Estimates for ideal, clean interfaces

When the interface between CuPd(110) and InTaO₄(010) is calculated with ML-r2SCAN+rVV10 (remark: this method failed a lab check: a work of adhesion's change between two substrates), the interface separation energy is 1.51 J m-2.
When hexagonal Ni₃N(101̄1) on top of cubic RhSi(111) is calculated with ML-r2SCAN+rVV10, the work of separation per unit area is 4.11 J m-2.